Compound & Symmetry & Case & Theory & Remark & Result \\
\hline
iron(110)/indium tantalate (010) interface & - & - & ML-r2SCAN+rVV10 with HSE06 band edges & - & Φ$_{Bn}$ 1.44 eV \\
K2MnZnSi3Au2S10 & P-1 & (110) surface, from the bulk band edges & ML-HSE & - & IP 5.56 eV \\
Ir2WO7 & P42/mmc & - & ML-r2SCAN+rVV10 & - & formation energy from the elements -1.32 eV/atom \\
glassy Zr$_{0.52}$Sr$_{0.3}$P$_{0.18}$O$_{1.79}$ & - & - & ML-r2SCAN with HSE06's shift & a learned potential made the glass; this method failed a lab check & predicted optical band gap (Tauc) 5.41 eV \\
monoclinic C$_{9}$H$_{8}$N$_{4}$ & P2$_{1}$ & - & ML-r2SCAN+rVV10 & - & formation energy from the elements 0.07 eV/atom \\
interface of strontium titanate with La$_{0.5}$Bi$_{0.5}$Al$_{0.25}$In$_{0.75}$O$_{3}$, strained to KNbO$_{3}$ (001) & - & - & an ML model of a dielectric-dependent hybrid + spin-orbit coupling & this method failed a lab check & barrier height for holes going from SrTiO$_{3}$ to La$_{0.5}$Bi$_{0.5}$Al$_{0.25}$In$_{0.75}$O$_{3}$ -0.51 eV \\
dicalcium nitride/single-layer zirconium trisulfide junction & - & - & ML-r2SCAN+rVV10 & - & unrelaxed work of adhesion 3.15 J/m^2 \\
nickel monoaluminide (110)/single-layer platinum diselenide junction & - & - & ML-r2SCAN+rVV10 with HSE06 band edges & this method failed a lab check & Φ$_{Bn}$ 1.02 eV \\